Quick answer: Cr$_{0.58}$V$_{0.42}$O$_{2}$ has a room-temperature ML-estimated bulk modulus of 114 GPa.
Sample: Nd$_{3}$Gd$_{4}$IrPt$_{2}$. Known ML-estimated Debye temperature: 170 K.
The ML-estimated mean atomic volume shown by trigonal Si$_{0.05}$Ag$_{2}$Sn$_{0.95}$P$_{2}$S$_{6}$ [P$\bar{3}$] is 21.2 Å³.
InTe$_{2}$I has an ML-estimated characteristic Debye temperature of 133 K at room temperature.
- Pb$_{3}$O(SeO$_{3}$)$_{3}$: ML-estimated static relative permittivity ~ 32
By comparison, the ML-estimated band gap E_g of Pr$_{3}$IGe$_{2}$S$_{8}$ is 2.1 electron volts.
ML-estimated band gap of Zn$_{0.03}$Ga$_{0.97}$As$_{0.99}$Se$_{0.01}$ at 300 K: 1.36 eV
Right, the ML-estimated E_g of Sn$_{0.13}$Ru$_{0.87}$S$_{3}$ is 0.79 electronvolts.